About these data: all values are estimated by a machine-learned model of the named method and are neither calculated nor measured. Some random noise has been added.

The estimated HSE06 neutral-pair binding energy (positive when the pair is more stable than its separate neutral parts) for a complex of Cr on the Ti sublattice and Cl occupying one O site at nearest-neighbour separation in SrTiO3 is 3.42 eV.
As for the Li-on-Si substitution in the first coordination shell of a vacant C site in 4H-SiC, the neutral-state binding energy with estimated HSE06 comes out at 4.9 eV.
The estimated HSE06 value of the binding energy (separated minus paired, all defects neutral) for Mn on the Cu sublattice adjacent to a single O interstitial in Cu2O (Pn-3m) is about 2.5 eV.
Estimated pairwise binding energy for a defect pair in HfSiO4 with the Al_Si substitutional defect next to one F atom in place of a host O atom (remark: all defects neutral) (estimated HSE06): 6.4 eV.
The estimated HSE06 number for the neutral binding energy (referenced to the two isolated neutral defects, positive if pairing is favoured) of an empty O lattice site and a single Sr atom replacing Ti side by side in rutile TiO2 is about 4.8 eV.
Estimated HSE06 puts the binding energy (neutral pair relative to its separate neutral parts, positive if bound) for GeO2 (P42/mnm) containing interstitial O and a single Al atom replacing Ge as nearest neighbours at 0.81 eV.
